Within ML-r2SCAN, As and Cr on each other's sites in tetragonal antiperovskite Cr3AsN (charge: 0) is found to have a site-exchange energy for two neighboring atoms of 4.03 eV.
Within ML-r2SCAN, Al and La on each other's sites in Al3La in I4/mmm, no. 139 (charge: 0) is found to have a site-exchange energy for two neighboring atoms of 3.24 eV.
Within ML-r2SCAN, La and B on each other's sites in LaB3O6 in C2, no. 5 (charge: 0) is found to have a site-exchange energy for two neighboring atoms of 5.00 eV.
N and Ir on each other's sites in IrNi2N in Fm-3m, no. 225 (charge: 0) was studied in ML-r2SCAN, where its site-exchange energy for two neighboring atoms equals 4.07 eV.
Within ML-r2SCAN, Ag and Zr on each other's sites in AgZr2 in I4/mmm, no. 139 (charge: 0) is found to have a site-exchange energy for two neighboring atoms of 1.82 eV.
Within ML-r2SCAN, Nb and P on each other's sites in NbPO5 in Pnma (charge: 0) is found to have a site-exchange energy for two neighboring atoms of 2.40 eV.
Within ML-r2SCAN+rVV10, Sb and Cd on each other's sites in Cd2BaSb2 in Pnma, no. 62 (charge: 0) is found to have a site-exchange energy for two neighboring atoms of 2.01 eV.
Fe and Sr on each other's sites in SrFeC in P42/mmc (charge: 0) was studied in ML-r2SCAN, where its site-exchange energy for two neighboring atoms equals 5.45 eV.
Within ML-r2SCAN, Pb and Sr on each other's sites in PbSr4O6 in R-3c, no. 167 (charge: 0) is found to have a site-exchange energy for two neighboring atoms of 1.73 eV.
Within ML-r2SCAN, Pa and Rb on each other's sites in PaRbOS2 in P21/m, no. 11 (charge: 0) is found to have a site-exchange energy for two neighboring atoms of 4.00 eV.
Na and Cd on each other's sites in Cd3Na2S6 in C2, no. 5 (charge: 0) was studied in ML-r2SCAN+rVV10, where its site-exchange energy for two neighboring atoms equals 0.39 eV.
Within ML-r2SCAN, Bi and Pd on each other's sites in PdBi3O7 in P-1, no. 2 (charge: 0) is found to have a site-exchange energy for two neighboring atoms of 0.86 eV.
Within ML-r2SCAN+rVV10, Ge and Hg on each other's sites in Hg3Al2K2Ge3Te10 in Pm, no. 6 (charge: 0) is found to have a site-exchange energy for two neighboring atoms of 0.12 eV.
Sc and In on each other's sites in ordered Sc0.2In0.8N in P-43m, no. 215 (charge: 0) was studied in ML-r2SCAN, where its site-exchange energy for two neighboring atoms equals 0.04 eV.
Within ML-r2SCAN, Ga and Nb on each other's sites in GaNbO4 in C2/c (charge: 0) is found to have a site-exchange energy for two neighboring atoms of 1.31 eV.
Within ML-r2SCAN+rVV10, Mo and Hf on each other's sites in HfMo2O8 in C2/m (charge: 0) is found to have a site-exchange energy for two neighboring atoms of 2.89 eV.
In and Te on each other's sites in In2Te5 in Cc, no. 9 (charge: 0) was studied in ML-r2SCAN+rVV10, where its site-exchange energy for two neighboring atoms equals 1.61 eV.
Within ML-r2SCAN, Zn and S on each other's sites in GaZnAsS in R3m, no. 160 (charge: 0) is found to have a site-exchange energy for two neighboring atoms of 4.06 eV.
Nd and Cd on each other's sites in CdNd2Ge2 in P4/mbm, no. 127 (charge: 0) was studied in ML-r2SCAN, where its site-exchange energy for two neighboring atoms equals 2.13 eV.
P and Fr on each other's sites in Na2FrP in Pmmn, no. 59 (charge: 0) was studied in ML-r2SCAN, where its site-exchange energy for two neighboring atoms equals 2.79 eV.
Within ML-r2SCAN, Ca and Mg on each other's sites in Mg3CaO4 in Pmmm, no. 47 (charge: 0) is found to have a site-exchange energy for two neighboring atoms of -0.06 eV.
Cu and Ti on each other's sites in Ti2Cu2O5 in P-1, no. 2 (charge: 0) was studied in ML-r2SCAN+U, where its site-exchange energy for two neighboring atoms equals 1.60 eV.
Bi and In on each other's sites in In5Bi3S12 in C2/m, no. 12 (charge: 0) was studied in ML-r2SCAN, where its site-exchange energy for two neighboring atoms equals 0.73 eV.
Within ML-r2SCAN, Ga and Al on each other's sites in CaAlGa2 in Cmcm (charge: 0) is found to have a site-exchange energy for two neighboring atoms of 0.20 eV.